Neural-network predictions:

According to ML-r²SCAN+U, rhombohedral NiVTiTaNO₅ (R3m, rhombohedral) has an electron density of states mass of 6.1 m_e.

At the ML-r²SCAN+rVV10 level, SrCaS2 (R-3m) shows an electron density of states mass of 1.15 m_e.

According to ML-r²SCAN+rVV10, orthorhombic Sn₃ZnCa₂Te₆ (Pmn2₁, orthorhombic) has an electron density of states mass of 0.61 m_e.

According to ML-DFT-r2SCAN, monoclinic CeBa₂Li₂O₅ (C2/m, monoclinic) has an electron density of states mass of 26.6 m_e.

According to ML-r²SCAN+U+rVV10, trigonal Mn₂PbCs₃Br₉ (P3̄m1, trigonal) has an electron density of states mass of 0.77 m_e.

According to ML-DFT-r2SCAN, monoclinic Sc₂Cu₂Ge₄O₁₃ (P2₁/m, monoclinic) has an electron density of states mass of 16.4 m_e.

At the ML-DFT-r2SCAN level, monoclinic TlScC₂O₆ (C2/c, monoclinic) shows an electron density of states mass of 3.4 m_e.

At the ML-DFT-r2SCAN level, CaMgCu4I6F6 (P-1) shows an electron density of states mass of 6.8 m_e.

According to ML-DFT-r2SCAN, Sm4Ti3O12 (R-3) has an electron density of states mass of 8.0 m_e.

At the ML-r²SCAN+U level, CaTi3O5 (Cmcm) shows an electron density of states mass of 3.4 m_e.

According to ML-DFT-r2SCAN, rhombohedral AlGaCd₃S₆ (R3, rhombohedral) has an electron density of states mass of 0.246 m_e.

At the ML-r²SCAN+U level, triclinic Mn₂FeP₂O₈ (P1̄, triclinic) shows an electron density of states mass of 2.9 m_e.

At the ML-DFT-r2SCAN level, rhombohedral In₃Mg₉KGe₂S₁₃ (R3m, rhombohedral) shows an electron density of states mass of 0.98 m_e.

According to ML-DFT-r2SCAN, tetragonal Bi₅Co₅Mo₄ (I4̄, tetragonal) has an electron density of states mass of 2.33 m_e.

According to ML-r²SCAN+rVV10, MnHBrCl (R3m) has an electron density of states mass of 8.8 m_e.

At the ML-r²SCAN+rVV10 level, monoclinic C₁₄H₁₆N₂ (Cm, monoclinic) shows an electron density of states mass of 4.8 m_e.

At the ML-r²SCAN+rVV10 level, orthorhombic Sr₂Si₆PN₁₁ (Pnma, orthorhombic) shows an electron density of states mass of 1.40 m_e.

At the ML-r²SCAN+U level, rhombohedral UY₂NaBr₆ (R3, rhombohedral) shows an electron density of states mass of 3.8 m_e.

At the ML-DFT-r2SCAN level, orthorhombic LiEuC₂N₄ (Pbcn, orthorhombic) shows an electron density of states mass of 7.1 m_e.

At the ML-r²SCAN+rVV10 level, orthorhombic InBr₂F (Immm, orthorhombic) shows an electron density of states mass of 0.43 m_e.

At the ML-r²SCAN+rVV10 level, triclinic LiRbH₂Br₈ (P1̄, triclinic) shows an electron density of states mass of 4.5 m_e.

At the ML-r²SCAN+U level, monoclinic CuAgF₅ (C2/c, monoclinic) shows an electron density of states mass of 5.2 m_e.

According to ML-r²SCAN+U, triclinic Nb₂Cu₂TeMoO₁₂ (P1̄, triclinic) has an electron density of states mass of 7.8 m_e.

According to ML-r²SCAN+U, monoclinic BaCaO₅P (Cc, monoclinic) has an electron density of states mass of 6.6 m_e.

According to ML-r²SCAN+U+rVV10, hexagonal NH₆FeAs₂O₆ (P6₃mc, hexagonal) has an electron density of states mass of 14.7 m_e.

According to ML-r²SCAN+rVV10, K5NbReBr5O5 (P1) has an electron density of states mass of 11.6 m_e.

According to ML-r²SCAN+rVV10, monoclinic Sr₂GeBr₆ (P2₁/c, monoclinic) has an electron density of states mass of 1.69 m_e.

At the ML-r²SCAN+rVV10 level, triclinic Bi₂AcCs₃S₆ (P1̄, triclinic) shows an electron density of states mass of 1.56 m_e.

According to ML-DFT-r2SCAN, tetragonal Zn₄Ba₄GeCl₄O₄F₆ (I4/mmm, tetragonal) has an electron density of states mass of 0.79 m_e.

According to ML-DFT-r2SCAN, cubic MnBC₄N₄ (P4̄3m, cubic) has an electron density of states mass of 6.1 m_e.

According to ML-DFT-r2SCAN, rhombohedral Sc₄MgBaO₈ (R3m, rhombohedral) has an electron density of states mass of 1.82 m_e.

At the ML-r²SCAN+rVV10 level, monoclinic Si₈H₇N₃ (P2₁/c, monoclinic) shows an electron density of states mass of 2.54 m_e.